Estimates for ideal, clean interfaces

With ML-estimated r2SCAN+rVV10, we obtain for P63/mmc Ti2GaN(10-10) grown on I-42d AgInS2(101) (remark: this method failed a lab check: work of separation) a work of interfacial separation of 1.26 J/m².

With ML-estimated r2SCAN+rVV10, we obtain for TiC(110) (rock salt type) covered by CuPd(110) (remark: this method has passed no lab check, and failed one on pairs that react) a work of separation (WoS) of 3.8 J/m².

With ML-estimated r2SCAN+rVV10, we obtain for Pnma TiB(001) grown on I-42d AgGaSe2(101) (remark: this method failed a lab check: work of separation) a work of interfacial separation of 2.68 J/m².

Calculations on R-3m Bi2GeTe4(0001) on I4/mcm KInTe2(100) with ML-estimated r2SCAN+rVV10 yield a work of interfacial separation of 0.23 J/m².

With ML-estimated r2SCAN+rVV10, we obtain for Fm-3m Pd(110) on Fd-3m LuIr2(100) a work of interfacial separation of 4.51 J/m².

With ML-estimated r2SCAN+rVV10, we obtain for ZrN(110) (rock salt type) covered by Ba(110) (remark: this method has passed no lab check, and failed one on pairs that react) a work of separation (WoS) of 2.04 J/m².

Calculations on Pbcn V2C(110) grown on Pmmn TaNi3(010) with ML-estimated r2SCAN+rVV10 yield a work of interfacial separation of 5.49 J/m².

Calculations on P63/mmc Ru(10-10) grown on Fm-3m GeTe(111) with ML-estimated r2SCAN+rVV10 (remark: this method failed a lab check: work of separation) yield a work of interfacial separation of 2.61 J/m².

With ML-estimated r2SCAN+rVV10, we obtain for P4/mmm K2PdCl4(100) grown on Cmc21 Cs2Se3(110) a work of interfacial separation of 0.4 J/m².

With ML-estimated r2SCAN+rVV10, we obtain for P63/mmc V2GaC(10-10) grown on F-43m InP(110) (remark: this method failed a lab check: work of separation) a work of interfacial separation of 1.1 J/m².

With ML-estimated r2SCAN+rVV10, we obtain for I4/mmm MoSi2(110) grown on P63/mmc Mg(0001) a work of interfacial separation of 2.15 J/m².

With ML-estimated r2SCAN+rVV10, we obtain for Pm-3m TmAu(110) on Cmc21 Si2N2O(010) (remark: this method failed a lab check: work of separation) a work of interfacial separation of 2.83 J/m².

Calculations on Fd-3m Ge(100) grown on P42/mnm MgSb2O6(100) with ML-estimated r2SCAN+rVV10 yield a work of interfacial separation of 1.64 J/m².

Calculations on P4/nmm ZrSiSe(001) grown on Pnma TiSi(210) with ML-estimated r2SCAN+rVV10 yield a work of interfacial separation of 0.9 J/m².

With ML-estimated r2SCAN+rVV10, we obtain for Pm-3m BaSnO3(100) grown on P-3m1 SrMg2As2(10-11) a work of interfacial separation of 1.88 J/m².

With ML-estimated r2SCAN+rVV10, we obtain for P63/mmc TaS2(0001) grown on F-43m ZnSe(110) (remark: this method failed a lab check: work of separation) a work of interfacial separation of 0.25 J/m².